Cs₃MnCr₂Co₃H₁₈ (P312, no. 149) / ML-r2SCAN / electron band mass 2.40 mₑ
KLi₂PSe₃S (Cm, no. 8) / ML-r2SCAN+rVV10 / valence-band hole effective mass 1.11 mₑ
AgMnVO₄(001) (P-1, no. 2), from the bulk band edges / ML-r2SCAN+U / ionization energy 6.00 eV
RbLiPbS₂ (C2/m, no. 12) / ML-r2SCAN+rVV10 / valence-band hole effective mass 2.67 mₑ
crystalline W3Al on amorphous HfO2 with 2 O/nm² between them / ML-r2SCAN (remark: a learned potential made the glass) / unrelaxed W_sep 3.11 J/m2
monolayer Sb2Te3 on Mo(110) / ML-r2SCAN+rVV10 with HSE06 band edges (remark: this method failed a lab check) / φBn -0.27 eV
amorphous Zn46Ga22Si18Pb14 oxide / ML-r2SCAN (remark: a learned potential made the glass) / εs 11.8
Zr₃Ir₂Pd (Cmmm, no. 65) / ML-r2SCAN / ωp 5.25 eV
Rb₄In₃FeBi₈O₂₄ (Cmce, no. 64) / ML-r2SCAN+U / heat of formation -1.43 eV/atom
Zn2Ge2SbAs3 (C2), (10-1) surface, from the bulk band edges / ML-r2SCAN+rVV10 / ionization energy 4.83 eV
a-Si₈₀C₁₀H₁₀ (density 2.300 g/cm³) / ML-r2SCAN+rVV10 (remark: a learned potential made the glass) / E_form 0.26 eV/atom
RaB2H6 (R3m) / ML-r2SCAN / electron band mass 0.87 mₑ
CaScSbF2 (P3m1) / ML-r2SCAN / low-frequency dielectric constant 23.8
InAs0.0625P0.9375/In0.125Al0.875Sb on Zn0.0625Mg0.9375Se(001) / ML-HSE06 + spin-orbit coupling (remark: this method failed a lab check) / conduction band offset ΔEc (positive if lower in the first layer) 0.59 eV
film of cubic YH₂ (111) on rhombohedral AgInO₂ (01-12) / ML-r2SCAN+rVV10 with HSE06 band edges (remark: this method failed a lab check) / φBn -0.25 eV
ScPt2Sn (I4/mmm) / ML-r2SCAN / estimated E_gap 0.00 eV
KAgCl₂ (P222, no. 16), Fe on the K site (Fe(K)) / ML-HSE06 (remark: further charges may be stable) / (−/0) level relative to the valence band maximum 3.40 eV
Al (Fm-3m, no. 225), dilute V solute / ML-r2SCAN / ΔH_sol (elemental solute reference) -0.74 eV
β-Al₁.₂₅In₀.₅Ga₀.₂₅O₃–β-AlInₓGa₁₋ₓO₃ (x = 0.5) heterointerface grown on β-Al₁.₂₅In₀.₂₅Ga₀.₅O₃(010) / an ML model of a dielectric-dependent hybrid + spin-orbit coupling (remark: this method failed a lab check) / conduction band offset ΔEc (positive if lower in the first layer) -0.38 eV
AlAs₁₋ₓPₓ (x = 0.5625)–Si₁₋ₓGeₓ (x = 0.875) heterointerface grown on GaAs(001) / ML-HSE06 + spin-orbit coupling (remark: this method failed a lab check) / valence band offset ΔEv (positive if lower in the second layer) -1.31 eV
Yb4ZrTi3Cu2Au6 (R-3m), (0001) surface / ML-r2SCAN / E_surf 1.15 J/m2
crystalline NbW/amorphous ZrO₂ interface, with 7 O/nm² at the interface / ML-r2SCAN (remark: a learned potential made the glass) / unrelaxed W_sep 3.08 J/m2
Mn (I-43m), dilute S solute / ML-r2SCAN / ΔH_sol (elemental solute reference) -0.59 eV
Nb₄Cu₃ (P6/mmm, no. 191) / ML-r2SCAN / ωp 4.55 eV